# Predictions of a model fitted to DFT

We ran ML-r²SCAN on Lu5VMnBi [Pmm2] and found that its shear modulus is 35.5 GPa.

We ran ML-r²SCAN on Hf15Rh44B [P4/m] and found that its predicted band gap E_g is 0.00 eV.